Estimated by a model fitted to DFT

According to ML-estimated HSE06, N on O's site next to Ni on Al's site in θ-Al2O3 [C2/m] (remark: shallow levels aren't counted) has a ε(+2/+1) − E_V of 1.23 eV.